compound; space group; functional; remark; result
orthorhombic Ga4BiP3 (100) surface; Amm2; ML-r2SCAN+rVV10; -; specific surface energy 0.71 J m-2
TiPdO4; Fdd2; ML-DFT (r2SCAN); -; formation enthalpy -1.87 eV atom⁻¹
a-Si15.7Sr11.8Y11.8O60.8; -; an ML model of a learned potential; -; mass density (ρ) 3.97 g/cc
β-Al0.5In0.25Ga1.25O3/β-Al1.5In0.25Ga0.25O3 heterojunction on a (010) β-Ga2O3 substrate; -; an ML model of a dielectric-dependent hybrid+SOC; this method failed a lab check; VBO (β-Al0.5In0.25Ga1.25O3 relative to β-Al1.5In0.25Ga0.25O3) 0.29 eV
tetragonal Ti2Pt3Ag (210) surface; P4/mmm; ML-DFT (r2SCAN); -; vacuum work function 4.31 eV
AlAs0.3125Sb0.6875/Al0.9375Ga0.0625As0.0625Sb0.9375 heterojunction on a (001) InP substrate; -; ML-HSE06+SOC; this method failed a lab check; VBO (AlAs0.3125Sb0.6875 relative to Al0.9375Ga0.0625As0.0625Sb0.9375) -0.25 eV
amorphous Si44Sc30Al15La11 oxynitride with 21% N; -; ML-DFT (r2SCAN); a learned potential made the glass; predicted energy gap including band tails 3.34 eV
monoclinic TaCu2O4; P2_1; ML-DFT (r2SCAN); -; modulus of rigidity 53 GPa
tetragonal Cs2TcCl5F; I4mm; ML-hybrid DFT (HSE06); -; predicted electronic band gap 3.35 eV
tetragonal BaSrInBiTe5; P4/mmm; ML-DFT (r2SCAN); -; bulk modulus 31.7 GPa
amorphous antimony-tellurium-selenium (8 at.% Sb, 10 at.% Te and 82 at.% Se); -; ML-r2SCAN+rVV10; a learned potential made the glass; formation energy per atom (E_form) 0.06 eV atom⁻¹
a-Nb17.8Hf6.9Y4.7Zr1.9O68.8; -; ML-r2SCAN+rVV10; a learned potential made the glass; mass density (ρ) 5.64 g/cc